Calculated results with some random noise added

Formula	Symmetry	System	Functional	Remark	Result
monoclinic HfO2	-	Mg-W pair (MgHf–WHf)	approximate HSE	the host may rearrange around Mg_Hf–W_Hf(+2)	(0/2+) charge transition level below the CBM 5.13 eV
BN	F-43m	S on N's site next to a vacancy of B	approximate HSE	S_N–v_B(0) has rearranged away from the named sites	(0/+) charge transition level above the VBM 0.58 eV